compound & theory & remark & E [GPa] \\
\hline
amorphous 67SiO₂·21TiO₂·12ZnO & ML-r2SCAN+rVV10 & a learned potential made the glass & 64 \\
Fe₄₀W₃₉B₂₁ amorphous alloy & ML-DFT (r2SCAN) & a learned potential made the glass; the modulus is about 15% above a fully relaxed glass's & 215 \\
a-Ba₉₄N₆ (mass density 2.399 g cm⁻³) & ML-r2SCAN+rVV10 & a learned potential made the glass & 24.9 \\
amorphous Hf96Ge4 oxynitride with 50% N & ML-r2SCAN+rVV10 & a learned potential made the glass & 165 \\
amorphous As34In22Se35S9 & ML-r2SCAN+rVV10 & a learned potential made the glass & 28.5 \\
a-Al₁₂W₈C₁₂H₆₈ (mass density 1.831 g cm⁻³) & ML-r2SCAN+rVV10 & a learned potential made the glass & 73 \\
Zr₄₆Ir₂₅Ta₁₈Si₁₁ amorphous alloy & ML-DFT (r2SCAN) & a learned potential made the glass; the modulus is about 15% above a fully relaxed glass's & 118 \\
amorphous 92TiO₂·8BaO & ML-r2SCAN+rVV10 & a learned potential made the glass & 112 \\
amorphous 46.2GeO₂·16.9B₂O₃·28.7SiO₂·8.1P₂O₅ & ML-r2SCAN+rVV10 & a learned potential made the glass & 46.4 \\
amorphous 73.4SiO₂·15.2Y₂O₃·11.4La₂O₃ & ML-r2SCAN+rVV10 & a learned potential made the glass & 81 \\
Ta₅₆In₁₃Ge₅As₂₆ amorphous alloy & ML-r2SCAN+rVV10 & a learned potential made the glass & 116 \\
a-In₁₂Sn₈Te₄Se₇₆ & ML-r2SCAN+rVV10 & a learned potential made the glass & 20.0 \\
amorphous 85.1SiO₂·5.7P₂O₅·5.7B₂O₃·3.4La₂O₃ & ML-r2SCAN+rVV10 & a learned potential made the glass & 57 \\
amorphous Nb60Zr31Si9 oxide & ML-r2SCAN+rVV10 & a learned potential made the glass & 84 \\
amorphous 55.8TiO₂·13.3La₂O₃·23ZrO₂·7.9Sc₂O₃ & ML-r2SCAN+rVV10 & a learned potential made the glass & 114 \\
a-Ge₈Te₆₅Se₂₇ & ML-r2SCAN+rVV10 & a learned potential made the glass & 17.8 \\